# Values estimated by a neural network for materials that may not exist

formula & space group & theory & gap slope with pressure [meV/GPa] \\
\hline
PdHfS4 & C2/m, #12 & ML-r²SCAN+rVV10 & -136 \\